Machine-learning estimates, not calculations

{"formula": "disilicon dinitride oxide", "sg": "Cmc2_1, orthorhombic", "case": "Li-Zn pair (Li_i–Zn_Si)", "xc": "ML-HSE", "remark": "shallow levels aren't counted", "(+/0) thermodynamic transition level below the conduction band edge [eV]": 6.35}
{"formula": "monoclinic zirconium dioxide", "case": "I-Hf pair (IO–HfZr)", "xc": "surrogate HSE", "remark": "shallow levels aren't counted", "(+/−) thermodynamic transition level below the conduction band edge [eV]": 0.52}
{"formula": "2H-molybdenum disulphide", "case": "vacancy-Mg pair (VS–MgMo)", "xc": "ML-estimated HSE", "remark": "shallow levels aren't counted", "(−/2−) thermodynamic transition level below the conduction band edge [eV]": 0.51}
{"formula": "silicon", "case": "Ni-N pair (Ni_i–N_i)", "xc": "ML-predicted HSE", "remark": "shallow levels aren't counted", "(0/−) thermodynamic transition level below the conduction band edge [eV]": 0.38}
{"formula": "2H-WS2", "sg": "P63/mmc", "case": "Na on W's site next to interstitial F", "xc": "ML-HSE", "remark": "shallow levels aren't counted", "(2−/3−) thermodynamic transition level below the conduction band edge [eV]": 0.2}
{"formula": "wurtzite GaN", "sg": "P63mc", "case": "Nb on Ga's site next to P on N's site", "xc": "ML-estimated HSE", "remark": "shallow levels aren't counted", "(2+/+) thermodynamic transition level below the conduction band edge [eV]": 1.19}
{"formula": "zircon-type hafnium orthosilicate", "case": "Cl-Ga pair (Cl_i–Ga_Si)", "xc": "estimated HSE", "remark": "shallow levels aren't counted", "(−/2−) thermodynamic transition level below the conduction band edge [eV]": 2.95}
{"formula": "zinc-blende ZnSe", "sg": "F-43m", "case": "C on Zn's site next to interstitial H", "xc": "ML-HSE", "remark": "shallow levels aren't counted", "(+/−) thermodynamic transition level below the conduction band edge [eV]": 0.67}
{"formula": "2H-tungsten diselenide", "sg": "P6_3/mmc, hexagonal", "case": "F-Ta pair (F_i–Ta_W)", "xc": "estimated HSE", "remark": "shallow levels aren't counted", "(−/2−) thermodynamic transition level below the conduction band edge [eV]": 1.08}
{"formula": "monoclinic hafnia", "sg": "P2_1/c, monoclinic", "case": "Fe-F pair (Fe_i–F_O)", "xc": "estimated HSE", "remark": "shallow levels aren't counted", "(−/3−) thermodynamic transition level below the conduction band edge [eV]": 0}
{"formula": "beta-silicon nitride", "case": "Li-Al pair (Li_i–Al_Si)", "xc": "ML-predicted HSE", "remark": "shallow levels aren't counted", "(0/2−) thermodynamic transition level below the conduction band edge [eV]": 0.53}
{"formula": "4H-SiC", "sg": "P63mc", "case": "interstitial Li next to interstitial N", "xc": "ML-HSE", "remark": "shallow levels aren't counted", "(+/0) thermodynamic transition level below the conduction band edge [eV]": 2.06}
{"formula": "BN", "sg": "F-43m", "case": "interstitial Be next to interstitial Co", "xc": "estimated HSE", "remark": "shallow levels aren't counted", "(+/0) thermodynamic transition level below the conduction band edge [eV]": 0.86}
{"formula": "Cu2O", "sg": "Pn-3m", "case": "Cl on O's site next to P on O's site", "xc": "estimated HSE", "remark": "shallow levels aren't counted", "(0/2−) thermodynamic transition level below the conduction band edge [eV]": 0.37}
{"formula": "InGaZnO4", "sg": "P2/m", "case": "Li on Zn's site next to Mg on Ga's site, an ordered alloy", "xc": "ML-HSE", "remark": "shallow levels aren't counted", "(−/2−) thermodynamic transition level below the conduction band edge [eV]": 1.86}
{"formula": "zinc-blende boron arsenide", "case": "B-Fe pair (B_i–Fe_B)", "xc": "ML-HSE", "remark": "shallow levels aren't counted", "(−/2−) thermodynamic transition level below the conduction band edge [eV]": 0.05}